These calculated values have been blurred a little, so none is exact.

Note on the F–H complex ($\mathrm{F_{O}}$–$\mathrm{H_{i}}$) in ferroelectric orthorhombic hafnium dioxide: metastable (0/-) acceptor level above the valence band with approximate HSE06 is about 5.8 eV.
Q: What is the approximate r²SCAN E$_{rel}$ (lowest found at r = 4.01 Å, q = 0, zero at the nearest pair) for the N–P complex ($\mathrm{N_{O}}$–$\mathrm{P_{Si}}$) in zircon (ZrSiO$_{4}$)? A: 0.6 eV.
The approximate r²SCAN prediction for the (2-/3-) triple acceptor level above the valence band of a vacancy of O next to interstitial H in ZrSiO4 (I41/amd) is 5.42 eV.
Going by approximate r²SCAN, the E$_{seg}$ at the most stable site for potassium in gold at 650 K should be about -1.19 eV.
